Learned estimates of DFT results for materials that may not exist (not first-principles results).

[ML-r²SCAN] CoSi/Cd₂SeTe(001) metal-semiconductor junction: interfacial energy σ = 1.8 J m⁻²
[ML-r²SCAN] Sc6Mo20WC26 (R-3m): predicted E_gap = 0.0 eV
[ML-r²SCAN] amorphous SiO2/HfO2 with an oxide layer of 50% Nd and 50% Ca (remark: a learned potential made the glass; this method failed a lab check; the HfO2 is largely crystalline): V_t shift = -0.77 V
[ML-HSE06+SOC] interface of Si₀.₉₃₇₅Ge₀.₀₆₂₅ with Si₀.₄₆₈₇₅Ge₀.₅₃₁₂₅ on a (001) Si₀.₂₅Ge₀.₇₅ substrate (remark: this method failed a lab check): conduction-band edge of Si₀.₄₆₈₇₅Ge₀.₅₃₁₂₅ above that of Si₀.₉₃₇₅Ge₀.₀₆₂₅ = 0.4 eV
[ML-r²SCAN] Rh alloyed with Sr (T = 400 K): grain-boundary segregation free energy ΔG_seg = -1.9 eV
[ML-r²SCAN] cubic Fe₂Co₃BiPd₆ (No. 225), neutral palladium monovacancy (V_Pd), Pd-rich limit: E_f = 0.9 eV
[ML-r2SCAN with HSE06 band edges] Zn2Ge2As3P (C2), Al on Ge's site (remark: further charges may be stable): (0/-1) defect level above the top of the valence band = 0.0 eV
[ML-r2SCAN+U] tetragonal Na₄MgNiTi₂O₈ (No. 123) (remark: without LO-TO splitting): maximum zone-center phonon frequency (no LO-TO splitting) = 724 cm^-1
[ML-HSE06+SOC] interface of In₀.₅₆₂₅Al₀.₃₁₂₅Ga₀.₁₂₅As with In₀.₆₈₇₅Ga₀.₃₁₂₅As₀.₂₅P₀.₇₅ on a (001) InP substrate (remark: this method failed a lab check): valence-band edge of In₀.₅₆₂₅Al₀.₃₁₂₅Ga₀.₁₂₅As above that of In₀.₆₈₇₅Ga₀.₃₁₂₅As₀.₂₅P₀.₇₅ = 0.1 eV
[ML-r2SCAN+rVV10] trigonal BiBeI₂ (No. 164), temperature: 300: directionally averaged lattice thermal conductivity κ_l at room temperature for a monoisotopic composition (Peierls–Boltzmann equation, r2SCAN) = 2.8 W m-1 K-1
[ML-r2SCAN+rVV10] Co₂MnSi(110) (Fm3̄m) grown on YOF(101) (P4/nmm) (remark: this method failed a lab check): work per unit area to separate the interface into two free surfaces = 1.0 J m⁻²
[ML-r2SCAN+rVV10 with HSE06 band edges] monolayer GeSe on Ru(0001) (remark: this method failed a lab check): electron Schottky barrier = 0.8 eV
[ML-r²SCAN] trigonal Si₆ON₂ (No. 164): ρ(300 K) = 35 μΩ·cm
[ML-r²SCAN] Na3TlF6 (R-3), (12-32) surface, from the bulk band edges: ionisation energy = 8.0 eV
[ML-HSE06] orthorhombic Ti₃(AsO₄)₂ (No. 64): predicted E_gap = 2.1 eV
[ML-r²SCAN] CsCuNi3P3 (P1): elastic shear modulus = 29 GPa
[ML-HSE06+SOC] interface of Cd₀.₉₃₇₅Mg₀.₀₆₂₅S₀.₅Te₀.₅ with In₀.₁₂₅Al₀.₈₇₅As₀.₅₆₂₅Sb₀.₄₃₇₅ on a (001) InP substrate (remark: this method failed a lab check): valence-band edge of Cd₀.₉₃₇₅Mg₀.₀₆₂₅S₀.₅Te₀.₅ above that of In₀.₁₂₅Al₀.₈₇₅As₀.₅₆₂₅Sb₀.₄₃₇₅ = -0.5 eV
[ML-HSE06] monoclinic Sr₂LaRuO₆ (No. 7): predicted E_gap = 2.8 eV
[ML-r²SCAN] Cl solute in hcp Co at 500 K: grain-boundary segregation free energy ΔG_seg = -1.1 eV
[an ML model of a learned potential] glassy Se₀.₆₂Te₀.₁₆As₀.₁₁Sb₀.₁₁: ρ_mass = 4.8 g/cm^3
[ML-r²SCAN] AgAu6Ga2 (P4/mmm): ω_p = 6.9 eV
[ML-HSE06+D3] YIrS3 (Pnma): predicted E_gap = 1.7 eV
[ML-r²SCAN] tetragonal MgBeSe₂ (No. 122), (102)-oriented surface: ionisation energy = 6.3 eV
[ML-r²SCAN] tetragonal Zr₄BeP (No. 124), (310)-oriented surface: E_surf = 1.9 J m⁻²